# ML estimates for real and hypothetical materials

Calculations on 6H-SiC(0001) contacted by ScNi with ML-r2SCAN with HSE06 band edges (remark: this method failed a lab check) yield a Schottky barrier Φn of 0.86 eV.

Calculations on Re on diamond(111) with ML-r2SCAN with HSE06 band edges (remark: this method failed a lab check) yield a Schottky barrier Φn of 4.43 eV.